A machine-learned model estimated all of the following values to approximate the stated functional; they are not calculations or measurements. Some random noise has been added.

Entry for the nearest-neighbour configuration of one Sc atom in place of a host Ge atom and the Fe interstitial in rutile GeO2: ML-predicted HSE06 pair dissociation energy (energy needed to split the neutral pair into isolated neutral defects) = about 3.73 eV.
Here the dopant segregation energy (best interface site relative to the semiconductor interior, negative if the interface is preferred) for an interstitial Fe atom located at the SiGe(001)/Re (hcp) boundary (remark: an idealized interface) is given by ML-predicted r2SCAN as -2.38 eV.
ML-predicted r2SCAN predicts the interfacial dopant segregation energy for substitutional P at the interface between NiSi2 and Ge(111) (remark: an idealized interface) to be about -1.1 eV.
For an overlayer of Re(0001) on baddeleyite-type ZrO2(-111) with Cl at 5.3 atoms per nm² at the buried interface (remark: not checked against measurements), ML-predicted r2SCAN gives the separation energy per unit area (after relaxation, impurity kept on the side that minimizes the energy) as 0.01 J/m².
The entry for a complex of one vacancy and one Sn and three P on adjoining lattice sites in Ge (Fd-3m) records the ML-predicted HSE06 vacancy-dopant cluster binding energy (amount by which the neutral cluster lies below all its isolated neutral parts) as about 4.8 eV.
[ML-predicted HSE06] The binding energy (cost of moving the two defects far apart, all species neutral) for the nearest-neighbour configuration of the Zn_i defect and a single Au interstitial in ZnO (P63mc) is 0.98 eV.
Density functional theory with ML-predicted HSE06 puts the total binding energy (fully separated minus clustered, neutral charge states throughout) for a single Mg2B2V defect in silicon at 3.90 eV.
Here the segregation energy (negative when the best interface site is more stable than a site inside the semiconductor) for a substitutional In atom at the boundary between Si(001) and a film of amorphous Ga0.7La0.3O1.5 (remark: an idealized interface; a learned potential made the glass) is given by ML-predicted r2SCAN as 0.3 eV.
Our ML-predicted HSE06 estimate of the binding energy (neutral pair relative to its separate neutral parts, positive if bound) for Ca on a host lattice site directly beside the La_Si substitutional defect in silicon is about 2.5 eV.
ML-predicted HSE06 pairing energy (isolated neutral defects minus neutral pair, positive if bound) for Cu at an interstitial site with the Nb_Zn substitutional defect as its nearest neighbour in ZnSe: 0.85 eV.
ML-predicted HSE06 predicts the capture energy (drop in energy on adding one neutral interstitial to the neutral cluster) for the complex formed when interstitial Cr joins the dopant-decorated vacancy SeV in germanium to be 3.05 eV.
With the ML-predicted r2SCAN functional, the energy of segregation (dopant at the optimal interface site minus dopant in the semiconductor) for the H_i defect at an interface site in the Au (fcc)/Si(001) stack (remark: an idealized interface) works out to about -0.54 eV.
Note on the In(101)/TiSi(210) (FeB structure) interface with F at a coverage of 1.07 ML (remark: this method has passed no lab check, and failed one on pairs that react): relaxed work of separation with ML-predicted r2SCAN+rVV10 is 1.0 J/m2.
ML-predicted r2SCAN | Hf at an interstitial site at the junction of Pd and Si(001) (remark: an idealized interface) | interface segregation energy | about -2.88 eV
The short answer is that the ML-predicted HSE06 binding energy (cost of moving the two defects far apart, all species neutral) for a defect pair in SiGe, ordered as zinc blende (the real alloy is random) with the Al_Ge substitutional defect next to substitutional Be on the Si site is about 0.1 eV.
Question: For Te at a site normally held by Ge at the interface of Sc on Ge(111) (remark: an idealized interface), what is the interface segregation energy (lowest-energy interface site minus semiconductor bulk site) in ML-predicted r2SCAN? Answer: about -3.9 eV.
The ML-predicted HSE06 data give the pair stabilization energy (energy saved by combining two neutral defects into a neutral complex) for substitutional Ba next to a substitutional Zn atom in germanium as about 1.35 eV.
